- MgY2GeO6 (P2_1/c, #14), (100) facet, from the bulk band edges: ML-r2SCAN meta-GGA ionization potential 6.92 eV
- GaSm3O6 (Cmc2_1, #36), (100) facet, from the bulk band edges: ML-r2SCAN meta-GGA (remark: 4f levels left out) ionization potential 4.62 eV
- TiZr3N4O2 (P3, #143), (11-22) facet, from the bulk band edges: ML-r2SCAN meta-GGA ionization potential 5.20 eV
- copper metavanadate (C2/c, #15), (101) facet, from the bulk band edges: ML-r²SCAN+U ionization potential 7.96 eV
- AgRuS2O8 (C2/m, #12), (001) facet, from the bulk band edges: ML-r2SCAN meta-GGA ionization potential 4.87 eV
- CdGaNS (R3m), (11-20) surface, from the bulk band edges: ML-HSE06 hybrid DFT ionization potential 6.05 eV
- Nd4N2Te3 (Pnma, #62), (101) facet, from the bulk band edges: ML-HSE06 hybrid DFT (remark: 4f levels left out) ionization potential 4.73 eV
- Cu2NF (P4_12_12, #92), (100) facet, from the bulk band edges: ML-r2SCAN meta-GGA ionization potential 5.33 eV
- calcium carbonate (P2_1/c, #14), (10-2) facet, from the bulk band edges: ML-r2SCAN meta-GGA ionization potential 6.43 eV
- silver sulfite (P2_1/c, #14), (010) facet, from the bulk band edges: ML-HSE06 hybrid DFT ionization potential 6.58 eV
- Ce3P4O16 (P-1, #2), (10-1) facet, from the bulk band edges: ML-r²SCAN+U ionization potential 7.88 eV
- Ge6As2P4O3 (I4/m), (101) surface, from the bulk band edges: ML-HSE06 hybrid DFT ionization potential 5.78 eV
- Al5As3SeS2 (Pmc2_1, #26), (010) facet, from the bulk band edges: ML-r²SCAN+rVV10 ionization potential 6.29 eV
- lithium yttrium molybdate (P-1, #2), (112) facet, from the bulk band edges: ML-r2SCAN meta-GGA ionization potential 8.16 eV
- Ag3In6NaFr2O12 (P2_1/c, #14), (001) facet, from the bulk band edges: ML-HSE06 hybrid DFT ionization potential 2.99 eV
- ZnMgGeTe2Se (P-4m2, #115), (112) facet, from the bulk band edges: ML-r²SCAN+rVV10 ionization potential 5.06 eV